# Estimates from a network trained on simulations for known or invented materials (not calculations)

When HfSnMo30S39 in P4/nmm is calculated with ML-DFT (r2SCAN), the estimated Eg is 0.00 eV.

When Li₃FeBrV₂O₈ in P-1 is calculated with ML-r²SCAN+U, the estimated Eg is 0.76 eV.